Surrogate-model predictions

## zinc-blende InP in F-43m, nearest-neighbour pair of Ga substituting for In and Ga occupying one P site
ML-predicted HSE06 results
remark: shallow levels aren't counted
distance of the +1/0 level below the conduction band: 0.79 eV

## bulk hexagonal BN, Na on the B site paired with an extra, interstitial Ni atom
surrogate HSE06 results
defect-pair binding energy for Na_B(-1) + Ni_i(0) → Na_B–Ni_i(-1): 3.49 eV

## polar orthorhombic HfO2, Ti interstitial, q = +3
ML-r2SCAN results
migration enthalpy: 2.82 eV

## anatase TiO2 in I41/amd, complex of substitutional In on the Ti site and Te on the O sublattice at nearest-neighbour separation
ML-estimated HSE06 results
binding energy at E_F = the conduction band's bottom: 0.23 eV

## diamond, one Sb atom in place of a host C atom with Ni at an interstitial site as its nearest neighbour
surrogate HSE06 results
remark: shallow levels aren't counted
energy of the +1/0 transition above the valence band top: 2.8 eV

## 4H-SiC in P63mc, one F atom in an interstitial position and the Ba_C substitutional defect on neighbouring sites
estimated HSE06 results
remark: shallow levels aren't counted
transition level below conduction band (+3/+2): 2.72 eV

## diamond-cubic Ge, substitutional gallium on the germanium sublattice paired with magnesium substituting for germanium
ML-estimated HSE06 results
binding energy (attraction positive) for Ga_Ge(-1) + Mg_Ge(-2) + h⁺ → Ga_Ge–Mg_Ge(-2): -0.35 eV

## bixbyite In2O3 in Ia-3, complex of a single La atom replacing In and substitutional W on the In site at nearest-neighbour separation
surrogate HSE06 results
energy released by the reaction La_In(0) + W_In(+3) → La_In–W_In(+3): 0.19 eV